# A fitted model's guesses for possibly hypothetical materials (not calculations)

With ML-r2SCAN+D3, we obtain for a-Pu<sub>10</sub>Se<sub>85</sub>Si<sub>5</sub> (remark: a learned potential made the glass) an energy of formation per atom of -0.23 eV/atom.
Calculations on a-As<sub>8</sub>Ge<sub>15</sub>Se<sub>43</sub>Te<sub>34</sub> with ML-HSE06 (remark: a learned potential made the glass) yield a predicted band gap E<sub>g</sub> excluding band-tail states of 1.76 eV.
Calculations on Sr<sub>3</sub>PbO<sub>4</sub> (P2<sub>1</sub>/m) with ML-r2SCAN yield a predicted bandgap of 2.61 eV.
With ML-r2SCAN, we obtain for K<sub>2</sub>SrHfH<sub>8</sub> (I-4) a total (electronic + ionic) dielectric constant of 8.0.